Machine-learning estimates for materials that may not exist

## PSnTa (space group P4/nmm, No. 129)
ML-r²SCAN results
reflectivity at 450 nm: 51.8 %